Machine-learning estimates, not calculations

When tetragonal SrWO$_4$(001) on cubic ZnS(100) is calculated with estimated r2SCAN+rVV10, the work per unit area to separate the interface into two free surfaces is 0.85 J/m2.
When tetragonal BaHCl(101) on tetragonal TlInTe$_2$(110) is calculated with estimated r2SCAN+rVV10, the work per unit area to separate the interface into two free surfaces is 0.45 J/m2.
When tetragonal Sn(110) on orthorhombic ZrPtGe(001) is calculated with estimated r2SCAN+rVV10, the work per unit area to separate the interface into two free surfaces is 2.32 J/m2.
When hexagonal Ti(0001) on tetragonal PdHg(111) is calculated with estimated r2SCAN+rVV10, the work per unit area to separate the interface into two free surfaces is 3.77 J/m2.
When monoclinic HfS$_3$(001) on orthorhombic ZrO$_2$(110) is calculated with estimated r2SCAN+rVV10, the work per unit area to separate the interface into two free surfaces is 0.62 J/m2.
When cubic K$_3$AuO(110) on cubic CaF$_2$(110) is calculated with estimated r2SCAN+rVV10, the work per unit area to separate the interface into two free surfaces is 0.43 J/m2.
When orthorhombic Cu$_3$Al(100) on tetragonal Fe$_2$B(211) is calculated with estimated r2SCAN+rVV10, the work per unit area to separate the interface into two free surfaces is 3.38 J/m2.
We ran estimated r2SCAN+rVV10 on orthorhombic ScSi(010) on hexagonal GaN(10$\bar{1}$0) (remark: this method failed a lab check: work of separation) and found that its work per unit area to separate the interface into two free surfaces is 2.03 J/m2.
When R-3m RbHoS2(0001) on I4/mcm AgAuF4(112) is calculated with estimated r2SCAN+rVV10, the work per unit area to separate the interface into two free surfaces is 0.79 J/m2.
We ran estimated r2SCAN+rVV10 on hexagonal GaN(10$\bar{1}$0) on cubic BeS(110) and found that its work per unit area to separate the interface into two free surfaces is 0.93 J/m2.
When orthorhombic Ta$_5$B$_6$(010) on cubic LaZn(110) is calculated with estimated r2SCAN+rVV10, the work per unit area to separate the interface into two free surfaces is 3.34 J/m2.
When trigonal Ta$_2$C(0001) on trigonal PtSe$_2$(0001) is calculated with estimated r2SCAN+rVV10, the work per unit area to separate the interface into two free surfaces is 2.46 J/m2.
When tetragonal Bi$_2$O$_2$Se(101) on cubic PbS(111) is calculated with estimated r2SCAN+rVV10, the work per unit area to separate the interface into two free surfaces is 0.33 J/m2.
When Pnma Ca2Si(011) on P42/mmc PtS(112) is calculated with estimated r2SCAN+rVV10, the work per unit area to separate the interface into two free surfaces is 2.58 J/m2.
We ran estimated r2SCAN+rVV10 on tetragonal PaAs$_2$(001) on cubic CuAu$_3$(100) and found that its work per unit area to separate the interface into two free surfaces is 2.14 J/m2.
We ran estimated r2SCAN+rVV10 on P63/mmc Ti2AlC(0001) on Cmcm AgCuS(010) (remark: this method failed a lab check: work of separation) and found that its work per unit area to separate the interface into two free surfaces is 3.57 J/m2.